Q: What does ML-DFT-r2SCAN give for Zr4VRu5 in P4/mmm, No. 123?
A: The mean sound speed is 3.36 km/s.

Q: What does ML-r2SCAN+rVV10 give for Y3ScO in Ama2?
A: The √⟨v_F²⟩ is 1.90 ×10⁵ m/s.